Approximate values: calculated results with some random noise added.

[approximate r2SCAN+rVV10 with HSE06 band edges] The Schottky barrier height for holes for a LaS(100) [Fm-3m] contact on Rh2S3(100) [Pbcn] (remark: this method failed a lab check: a barrier's change between two metals on one substrate) is about 0.35 eV.
The short answer is that the approximate r2SCAN with hybrid band edges valence-band offset (semiconductor minus the insulator) for a-Si0.7Al0.3O1.59N0.18 in contact with 1L-MoS2 (remark: a learned potential made the glass; this method failed its lab check) is 3.35 eV.
The value we adopt for the approximate r2SCAN with HSE06 band edges Schottky barrier height for holes of Ba3Cd on amorphous ZrO2 (remark: a learned potential made the glass; doubtful) is 4.3 eV.
The Schottky barrier height for holes that approximate r2SCAN with HSE06 band edges assigns to Nb3Te on Si(001) (remark: this method failed its lab check) is about 0.40 eV.
Property: Schottky barrier height for holes; system: a MoP(10-10) [P-6m2] contact on Pb2ZrTiO6(100) [I4mm] [perovskite (110)] (remark: this method failed a lab check: a barrier's change between two metals on one substrate); approximate r2SCAN+rVV10 with HSE06 band edges value: 2.32 eV.
For the Schottky barrier height for holes for crystalline Hf3Lu/a-ZrO2, with 2 O/nm² at the interface (remark: a learned potential made the glass; doubtful), the approximate r2SCAN with HSE06 band edges value is about 4.34 eV.
The approximate r2SCAN+rVV10 with HSE06 band edges value of the Schottky barrier height for holes for a MoSi2(110) [I4/mmm] contact on GaAs(110) [F-43m] (remark: this method failed a lab check: a barrier's change between two metals on one substrate) is about 0.33 eV.
Applied to a W(110) [Im-3m] contact on KTbS2(0001) [R-3m] (remark: this method failed a lab check: a barrier's change between two metals on one substrate; 4f levels left out), approximate r2SCAN+rVV10 with HSE06 band edges gives the Schottky barrier height for holes as about -0.1 eV.
Method: approximate r2SCAN with hybrid band edges; property: valence-band offset (semiconductor minus the insulator); structure: a-La0.7Ta0.3O1.54N0.17 in contact with GaN (remark: a learned potential made the glass); value: about 0.44 eV.
